# Neural-network predictions for possibly hypothetical materials

ML-r2SCAN run on Ca2LaCu3Au3 (space group #191) finished: ε2^inter(1.25 eV) = 20.6
ML-r2SCAN run on Ca3Sc4Zn6Pd2Rh2 (space group P31m) finished: ħω_p,min = 2.52 eV
ML-r2SCAN run on Ir3Zn2 (space group #166) finished: ε2^inter(1 eV) = 46.1
ML-r2SCAN run on Co2NiPt2 (space group #107) finished: abs. cross section per particle volume (small sphere in water, 700–1350 nm) = 3.07 μm²/μm³